According to ML-r²SCAN+rVV10 with HSE06 band edges, trigonal GeO$_{2}$(10$\bar{1}$0)/NaInSe$_{2}$(10$\bar{1}$4) has a ΔE$_{v}$ (GeO$_{2}$ relative to NaInSe$_{2}$) of -2.38 eV.